1. a-HfSiO4 covered by Ag3W: ML-DFT (r2SCAN) (remark: a learned potential made the glass) unrelaxed work of separation 0.4 J/m2